Calculated results with some random noise added

compound & symmetry & system & method & remark & result \\
\hline
baddeleyite (ZrO2) & - & F on O's site next to Sr on Zr's site & approximate HSE06 & the host may rearrange around F_O–Sr_Zr(+2); the host may rearrange around Sr_Zr(+2) & pair binding energy for a Fermi level at the host's own trapped hole's level 0.42 eV \\
ZnO & - & +1 state of diffusing H interstitials, wurtzite & approximate r2SCAN & - & kinetic barrier to long-range diffusion (in all three dimensions) 0.49 eV \\
diamond-cubic Ge & Fd-3m & Ga substituting for Ge and substitutional Sb on the Ge site side by side & approximate HSE06 & - & binding energy (positive if they attract) (Fermi level at the conduction band's bottom) 0.39 eV \\
bixbyite In2O3 & - & substitutional Al on the In site and substitutional Al on the In site on neighbouring sites & approximate HSE06 & - & Fermi-level-dependent binding energy at mid-gap -0.53 eV \\
BN & F-43m & interstitial F atom with charge +1, zinc-blende & approximate r2SCAN & r2SCAN's barrier changed by +0.38 eV from the smaller supercell to the larger, so it may not be converged in the cell's size & migration barrier (in all three dimensions) 1.47 eV \\
HfSiO4 & I41/amd & B_Si substitutional defect paired with a single O vacancy at nearest-neighbour distance & approximate HSE06 & - & binding energy of the neutral pair 3.82 eV \\
beta-Si3N4 & P63/m & H_i defect next to the C_Si substitutional defect & approximate HSE06 & - & charge-neutral pair binding energy 2.81 eV \\
GaAs & F-43m & Si migration by the interstitial mechanism, zinc-blende, charge 0 & approximate r2SCAN & - & energy barrier for diffusion (excluding formation) (in all three dimensions) 0.68 eV \\
wurtzite GaN & - & vacancy-mediated Zn_Ga (V_Ga partner) with charge -4 & approximate HSE06 & The guest and the vacancy have formal charges of one sign, so they may repel, and be kept together only by the definition & hopping barrier for long-range diffusion (within the (0 0 1) plane) 2.48 eV \\
wurtzite AlN & P63mc & 1NN complex of the Y-on-Al substitution with one C atom in place of a host N atom & approximate HSE06 & C_N–Y_Al(+4) may not be converged & +4/+3 thermodynamic level (from VBM) -0.09 eV \\
zircon (ZrSiO4) & - & Al_Si-V_O complex & approximate HSE06 & - & transition level above valence band (0/-1) 4.21 eV \\
bulk 2H-MoS2 & - & Nb on Mo's site next to Se on S's site & approximate HSE06 & - & fixed-charge binding energy for Nb_Mo(-1) + Se_S(0) → Nb_Mo–Se_S(-1) -0.02 eV \\
α-Al2O3 & - & substitutional Si on the Al site with interstitial O as its nearest neighbour & approximate HSE06 & - & charge-conserving binding energy for Si_Al(+1) + O_i(-2) → Si_Al–O_i(-1) 0.95 eV \\
4H-SiC & - & complex of titanium replacing a silicon atom and a hydrogen atom at an interstitial site & approximate HSE06 & - & +1/-1 level below the conduction band minimum 0.98 eV \\
CdTe & F-43m & migration of interstitial F, zinc-blende, charge -1 & approximate HSE06 & - & rate-limiting migration barrier (in all three dimensions) 1 eV \\
zinc-blende GaSb & - & Ga on the Sb site beside Be at a Ga site & approximate HSE06 & Ga_Sb(0) may not be converged & energy released by the reaction Be_Ga(-1) + Ga_Sb(0) → Be_Ga–Ga_Sb(-1) 0.67 eV \\
Y2O3 & Ia-3 & interstitially diffusing Mg, q = +2, bixbyite & approximate r2SCAN & - & kinetic barrier to long-range diffusion (in all three dimensions) 1.21 eV \\
In0.5Ga0.5As, with In and Ga in alternate (001) planes (the real alloy is mostly random) & - & interstitial Ru atoms in the +2 charge state & approximate r2SCAN & At the highest saddle the closed shell isn't the lowest electronic state; If the spin changes on the way, to 2 unpaired electrons, the barrier in r2SCAN could be as low as 0.74 eV; If the spin changes on the way, to 2 unpaired electrons, the barrier in HSE06 could be as low as 0.81 eV & rate-limiting migration barrier (within the (0 0 1) plane) 1.39 eV \\
silicon & - & As_Si-In_Si complex & approximate HSE06 & - & binding energy, neutral complex from neutral partners 1.49 eV \\
polar orthorhombic HfO2 & - & silicon replacing a hafnium atom paired with titanium in place of one hafnium atom & approximate HSE06 & - & energy of the +1/0 transition above the valence band top 0.69 eV \\
SnO & P4/nmm & interstitial Ge diffusion, tetragonal, charge +2 & approximate r2SCAN & - & migration enthalpy (within the (0 0 1) plane) 0.71 eV \\
α-quartz SiO2 & - & gallium replacing a silicon atom next to a potassium atom at an interstitial site & approximate HSE06 & - & binding energy of the complex formed via Ga_Si(0) + K_i(+1) → Ga_Si–K_i(+1) 0.88 eV \\
TiO2 & - & Ti-site Si with an adjacent Ti vacancy, q = -4, anatase & approximate r2SCAN & - & migration barrier (along [1 0 0]) 2.47 eV \\
ZrN & - & vacancy-mediated Al_Zr (V_Zr partner), rock-salt & approximate r2SCAN & The lowest form has the vacancy as far from the guest as the definition allows, so they may repel, and be kept together only by the definition & migration energy (in all three dimensions) 4.11 eV \\
AlAs & F-43m & vacancy-mediated S diffusion, zinc-blende, on As's site, paired with a vacancy of As, charge +2 & approximate HSE06 & The guest and the vacancy have formal charges of one sign, so they may repel, and be kept together only by the definition & migration barrier (in all three dimensions) 2.34 eV \\
BAs & - & Sn_int, q = +2, zinc-blende & approximate r2SCAN & r2SCAN's barrier changed by +1.13 eV from the smaller supercell to the larger, so it may not be converged in the cell's size; In r2SCAN the search met a form with two or more host atoms on other elements' sites, 2.9 eV under the path's top & activation energy for migration (in all three dimensions) 2.94 eV \\
HfZrO4 & Pc & La in place of one Hf atom next to substitutional Sr on the Hf sublattice, an ordered alloy & approximate HSE06 & the host may rearrange around La_Hf–Sr_Hf(+1); the host may rearrange around Sr_Hf(+1) & binding energy (positive if they attract) (La_Hf(0) + Sr_Hf(+1) → La_Hf–Sr_Hf(+1)) 0.05 eV \\
beta-Ga2O3 & C2/m & nearest-neighbor pair of Li at a Ga site and F on the O site & approximate HSE06 & - & ε(+1/0) − E_V 1.7 eV \\
tetragonal SrTiO3 & - & empty Ti lattice site adjacent to a single La atom replacing Sr & approximate HSE06 & sensitive to the host's soft mode; the perfect host can distort, which the reference lacks; the host may rearrange around La_Sr–v_Ti(+1); La_Sr–v_Ti can rearrange into a lower defect; the host may rearrange around v_Ti(0); v_Ti can rearrange into a lower defect & binding energy (positive if they attract) (La_Sr(+1) + v_Ti(0) → La_Sr–v_Ti(+1)) -0.36 eV \\
cubic Sc2O3 & - & Al on Sc's site next to Al on Sc's site & approximate HSE06 & - & binding energy (positive if they attract) (between neutral defects) -0.58 eV \\
zinc-blende SiGe & F-43m & vacancy of Si next to interstitial F, an ordered alloy & approximate HSE06 & v_Si–F_i(-2) can rearrange into a lower defect; F_i can rearrange into a lower defect & fixed-charge binding energy for v_Si(-1) + F_i(-1) → v_Si–F_i(-2) 1.41 eV \\
hexagonal La2O3 & P-3m1 & O vacancy paired with F occupying one O site at nearest-neighbour distance & approximate HSE06 & - & +1/-1 transition level relative to the CBM (downward) 0.79 eV \\